# Machine-learning estimates for real and hypothetical materials (not calculations)

[ML-r2SCAN with HSE06 band edges] half-Heusler yttrium platinum antimonide, Sb-site Tb (Tb_Sb), under the most favorable growth conditions for the defect (remark: further charges may be stable): formation energy (EF = Eg/2) = 2.25 eV
[ML-r2SCAN with HSE06 band edges] tetragonal MgCdGe₂As₄ in I-4, Cd on the Mg site (Cd_Mg), under the most favorable growth conditions for the defect (remark: further charges may be stable): formation energy (EF = Eg/2) = -0.03 eV
[ML-r2SCAN with HSE06 band edges] rhombohedral Sr₃Sc₄O₉ in R-3m, interstitial Sc (Scᵢ), under the most favorable growth conditions for the defect (remark: further charges may be stable): formation energy (EF = Eg/2) = 0.25 eV
[an ML model of the study of a defect (r2SCAN+rVV10, against HSE06's band edges, with one trapped carrier's self-interaction removed)] rhombohedral CdAlAsSe in R3m, Cd-site Sr (Sr_Cd) (remark: further charges may be stable): defect formation energy for a midgap Fermi level, minimized over the allowed atomic chemical potentials = 1.72 eV
[ML-r2SCAN+rVV10 with HSE06 band edges] cubic Cu₃VTe₄ (copper vanadium telluride) in P-43m, vanadium-site Ta (Ta_V), under the most favorable growth conditions for the defect (remark: further charges may be stable): formation energy (EF = Eg/2) = 0.07 eV
[ML-r2SCAN+rVV10 with HSE06 band edges] cubic Ca₃AsCl₃ in Pm-3m, As-site Se (Se_As), under the most favorable growth conditions for the defect (remark: further charges may be stable): formation energy (EF = Eg/2) = -0.44 eV
[an ML model of the study of a defect (r2SCAN, against HSE06's band edges)] rhombohedral ZnTiO₃ (zinc metatitanate) in R3c, Ti-site Sb (Sb_Ti) (remark: further charges may be stable): defect formation energy for a midgap Fermi level, minimized over the allowed atomic chemical potentials = -0.58 eV
[an ML model of the study of a defect (r2SCAN, against HSE06's band edges)] trigonal Ba₂CaO₃ in P-3m1, interstitial B (Bᵢ) (remark: further charges may be stable): defect formation energy for a midgap Fermi level, minimized over the allowed atomic chemical potentials = -1.60 eV
[an ML model of the study of a defect (r2SCAN, against HSE06's band edges)] rhombohedral Li₈TaNb₇O₂₄ in R3, Ta-site Ga (Ga_Ta) (remark: further charges may be stable): defect formation energy for a midgap Fermi level, minimized over the allowed atomic chemical potentials = 1.36 eV
[an ML model of the study of a defect (r2SCAN, against HSE06's band edges)] LTA-type zeolite silicon dioxide, Si-site vanadium (remark: further charges may be stable): defect formation energy for a midgap Fermi level, minimized over the allowed atomic chemical potentials = 1.23 eV
[ML-r2SCAN with HSE06 band edges] cubic BaF₂ (barium fluoride) in Fm-3m, F vacancy (V_F), under the most favorable growth conditions for the defect (remark: further charges may be stable): formation energy (EF = Eg/2) = -2.13 eV
[ML-r2SCAN with HSE06 band edges] Gd2Sc2MoWO12 in Pna21, N on O's site, in the growth that favours it most (remark: further charges may be stable): formation energy (EF = Eg/2) = 2.64 eV